| compound | symmetry | case | method | remark | result |
|---|---|---|---|---|---|
| LiBNH5 | Pbca | (100) surface, from the bulk band edges | ML-DFT-HSE06 | - | ionization potential 6.62 eV |
| Y8Ca6TeC | R-3m, No. 166 | - | ML-DFT-r2SCAN | - | enthalpy of formation -0.24 eV atom⁻¹ |
| interface of GaP0.0625As0.9375 with In0.25Ga0.75As0.3125P0.6875, (001) orientation, at the in-plane lattice constant of GaAs | - | - | ML-HSE06+SOC | this method failed a lab check | VBO (GaAs0.9375P0.0625 − In0.25Ga0.75As0.3125P0.6875) 0.24 eV |
| Cu3Zn4Mg2O9 | Cc, No. 9 | - | ML-DFT-r2SCAN | - | ion-clamped dielectric constant (r²SCAN) 4.79 |
| Ni2Ti5C3 | R-3m, No. 166 | Ni and Ti on each other's sites, charge: 0 | ML-DFT-r2SCAN | - | energy required to interchange two atoms on nearby lattice sites 2.41 eV |
| Mo3Os on GaN(0001) | - | - | ML-r2SCAN with HSE06 band edges | this method failed a lab check | electron Schottky barrier 0.97 eV |
| Ba2ZrO4 (001) [I4/mmm] with a RhTe (10-11) [P6_3/mmc] overlayer | - | - | ML-r2SCAN+rVV10 with HSE06 band edges | this method failed a lab check | electron Schottky barrier 2.24 eV |
| AlGaAs2 (100) [P-4m2] [zincblende (110)]/Zr5Te6 (10-11) [P-3m1] junction | - | - | ML-r2SCAN+rVV10 | this method failed a lab check | work of separation per unit area 0.75 J m-2 |